A fitted model's guesses for possibly hypothetical materials (not simulated directly).

Q: What does ML-r²SCAN give for a neutral Tb vacancy in TbTaO4 [P2/c] (Tb-rich)?
A: The formation energy before geometry optimization is 17.7 eV.

Task: estimate the ML-r²SCAN result for a neutral Rh vacancy in Y3RhAg5 [P-62m] (Rh-rich).
Answer: formation energy before geometry optimization 1.57 eV

Q: What does ML-r²SCAN give for a neutral V_Sr center in PbHgSr [No. 186] (Sr-rich limit)?
A: The formation energy before geometry optimization is 2.34 eV.

Q: What does ML-r²SCAN give for a neutral V_O center in AuBiGd2O6 [No. 2] (O-rich limit)?
A: The formation energy before geometry optimization is 3.50 eV.

Task: estimate the ML-r2SCAN+rVV10 result for a neutral V_Te center in Ge4Se3Te [No. 2] (Te-rich limit).
Answer: formation energy before geometry optimization 2.62 eV

Q: What does ML-r²SCAN give for a neutral S vacancy in RhTaS [P213] (S-rich)?
A: The formation energy before geometry optimization is 3.99 eV.

Task: estimate the ML-r²SCAN result for a neutral V_Ni center in Ir2Ni4Ti [No. 140] (Ni-rich limit).
Answer: formation energy before geometry optimization 1.61 eV

Task: estimate the ML-r²SCAN result for a neutral V_Si center in CuSnSi [No. 194] (Si-rich limit).
Answer: formation energy before geometry optimization 0.79 eV

Q: What does ML-r²SCAN give for a neutral V_Ta center in ZnRhTa [No. 107] (Ta-rich limit)?
A: The formation energy before geometry optimization is 2.32 eV.

Q: What does ML-r²SCAN give for a neutral V_Si center in SnYSi2 [No. 63] (Si-rich limit)?
A: The formation energy before geometry optimization is 0.65 eV.

Q: What does ML-r2SCAN+rVV10 give for a neutral Se vacancy in NiSe2 [P-3m1] (Se-rich)?
A: The formation energy before geometry optimization is 1.78 eV.

Q: What does ML-r²SCAN give for a neutral V_Ga center in Ga3Zr14Mg3Hf3 [No. 2] (Ga-rich limit)?
A: The formation energy before geometry optimization is 3.12 eV.

Q: What does ML-r²SCAN give for a neutral V_Fe center in GaFeGe [No. 70] (Fe-rich limit)?
A: The formation energy before geometry optimization is 1.08 eV.

Task: estimate the ML-r²SCAN result for a neutral V_B center in GaBeLaB [No. 62] (B-rich limit).
Answer: formation energy before geometry optimization 1.90 eV

Q: What does ML-r²SCAN give for a neutral O vacancy in Sm3SbO7 [Cmcm] (O-rich)?
A: The formation energy before geometry optimization is 5.11 eV.

Task: estimate the ML-r²SCAN result for a neutral V_O center in CaTe2O5 [No. 14] (O-rich limit).
Answer: formation energy before geometry optimization 3.28 eV